Surrogate-model predictions

The Si_{i}–Pt_{Si} pair in 4H-SiC was studied in estimated HSE, where its pairing energy for (Pt_{Si}-Si_{i})^{-1} from Pt_{Si}^{-1} + Si_{i}^{0} (isolated defects minus complex) equals 3.26 eV.
Within ML-predicted r²SCAN, Fe hopping between interstitial positions in polar orthorhombic HfO2 (charge state +3) is found to have a migration barrier of 2.84 eV.